Machine-learning estimates, not calculations

Si (Fd-3m), vacancy-mediated N diffusion, diamond-cubic, on Si's site, paired with a vacancy of Si, charge +1
functional: estimated HSE06
migration barrier: 2.34 eV

crystalline InGaZnO4, with Ga and Zn ordered in rows, Mn_Ga-Sn_Ga complex
functional: estimated HSE06
remark: shallow levels aren't counted
ε(+2/+1) above the valence band maximum: 0.78 eV